Learned estimates of DFT results.

We ran ML-r²SCAN on KHoTe<sub>4</sub> (space group No. 125) and found that its high-frequency dielectric constant ε<sub>∞</sub> is 9.0.

When Si2SeS3 (space group R-3) is calculated with ML-HSE06, the high-frequency dielectric constant ε<sub>∞</sub> is 4.18.

We ran ML-HSE06 on TaO<sub>2</sub>Cl (space group No. 63) and found that its high-frequency dielectric constant ε<sub>∞</sub> is 4.07.

When Ta<sub>3</sub>MnCdFe<sub>2</sub>CoO<sub>14</sub> (space group No. 166) is calculated with ML-r²SCAN, the high-frequency dielectric constant ε<sub>∞</sub> (r2SCAN) is 6.35.

When MoNOF<sub>7</sub> (space group No. 12) is calculated with ML-HSE06, the high-frequency dielectric constant ε<sub>∞</sub> is 2.20.

When GdMo<sub>2</sub>O<sub>7</sub>F (space group No. 13) is calculated with ML-r²SCAN, the high-frequency dielectric constant ε<sub>∞</sub> is 3.84.

When CaGa<sub>8</sub>C<sub>8</sub> (space group No. 19) is calculated with ML-r²SCAN, the high-frequency dielectric constant ε<sub>∞</sub> (r2SCAN) is 9.7.

We ran ML-r²SCAN on Ca<sub>3</sub>Y<sub>2</sub>N<sub>4</sub> (space group No. 15) and found that its high-frequency dielectric constant ε<sub>∞</sub> is 6.20.